Surrogate-model predictions

ML-estimated DFT-HSE06 predicts that N_i diffusion in 3C-SiC (singly negative) has a migration barrier of 2.44 eV.
ML-predicted DFT-HSE06 predicts that an interstitial Fe atom complexed with P at the O position in monoclinic HfO2 (remark: shallow levels aren't counted) has a trap level Et − Ev (+7/+5) of 1.39 eV.
estimated DFT-HSE06 predicts that a vacancy of Si next to interstitial Fe in diamond cubic Si in Fd-3m (remark: shallow levels aren't counted) has an acceptor ionization energy (0/−1) of 0.81 eV.
ML-estimated DFT-HSE06 predicts that a native O interstitial complexed with an interstitial Be atom in quartz (SiO2) in #154 (remark: shallow levels aren't counted) has an acceptor ionization energy (0/−1) of 6.54 eV.
ML-predicted DFT-HSE06 predicts that Co_i diffusion in bixbyite Y2O3 (triply positive) has a migration barrier of 1.63 eV.
estimated DFT-HSE06 gives Ga on Al's site next to N on O's site in alpha-Al2O3 in R-3c a binding energy of the complex (energy cost of separating the pair) for (Ga_Al–N_O)′ from Ga_Al^{×} + N_O′ of 0.24 eV.
ML-predicted DFT-HSE06 predicts that Si migration by the interstitial mechanism in SrTiO3 in I4/mcm (tetragonal, charge +2) has a migration barrier of 1.28 eV.
ML-estimated DFT-HSE06 predicts that As on O's site next to interstitial Ni in β-Ga2O3 in C2/m (remark: shallow levels aren't counted) has a trap depth Ec − Et (+3/+2) of 2.54 eV.
ML-predicted DFT-r2SCAN gives Ru_i diffusion in tetragonal ZrO2 (singly positive) a migration barrier of 2.22 eV.
ML-predicted DFT-HSE06 predicts that P on Ga's site next to interstitial F in wurtzite GaN in P63mc (remark: shallow levels aren't counted) has a trap level Et − Ev (+1/−1) of 3.17 eV.
ML-DFT-HSE06 gives Ti at the In position complexed with As at the O position in bixbyite In2O3 (remark: shallow levels aren't counted) a trap depth Ec − Et (+6/+4) of 1.65 eV.
ML-predicted DFT-HSE06 predicts that Cl on O's site next to a vacancy of Sn in rutile SnO2 in P42/mnm has a binding energy of the complex (energy cost of separating the pair) for (Cl_O–V_Sn)′′ from Cl_O^{•} + V_Sn′′′ of 3.36 eV.